According to ML-r2SCAN+rVV10, GdCl₃·6H₂O in P2/c has an estimated bandgap energy of 5.04 eV.
At the ML-rev-vdW-DF2 level, La8Nb5Se15O8 in C2 shows an estimated bandgap energy of 0.00 eV.